{"compound": "melt-quenched amorphous Al0.56Y0.27Si0.17O1.585", "method": "ML-r2SCAN meta-GGA", "remark": "a learned potential made the glass", "formation energy per atom (ΔEf) [eV atom⁻¹]": -3.3}
{"compound": "melt-quenched amorphous As41Sb27Se32", "method": "ML-r2SCAN+D3", "remark": "a learned potential made the glass", "formation energy per atom (ΔEf) [eV atom⁻¹]": 0.0}
{"compound": "melt-quenched amorphous Ga16Ge44S17Te23", "method": "ML-r2SCAN+D3", "remark": "a learned potential made the glass", "formation energy per atom (ΔEf) [eV atom⁻¹]": -0.1}
{"compound": "melt-quenched amorphous Ge0.85Sr0.11Ta0.04O1.91", "method": "ML-r2SCAN meta-GGA", "remark": "a learned potential made the glass", "formation energy per atom (ΔEf) [eV atom⁻¹]": -2.2}
{"compound": "melt-quenched amorphous S31Sb7Se20Si42", "method": "ML-r2SCAN+D3", "remark": "a learned potential made the glass", "formation energy per atom (ΔEf) [eV atom⁻¹]": -0.3}
{"compound": "melt-quenched amorphous Sb16Se24Te60", "method": "ML-r2SCAN+D3", "remark": "a learned potential made the glass", "formation energy per atom (ΔEf) [eV atom⁻¹]": 0.0}
{"compound": "48.3La2O3-18.3Al2O3-33.3SiO2 glass (mol%)", "method": "ML-r2SCAN meta-GGA", "remark": "a learned potential made the glass", "formation energy per atom (ΔEf) [eV atom⁻¹]": -3.5}
{"compound": "amorphous Sr62Cd29La5Si4 oxide", "method": "ML-r2SCAN meta-GGA", "remark": "a learned potential made the glass", "formation energy per atom (ΔEf) [eV atom⁻¹]": -2.4}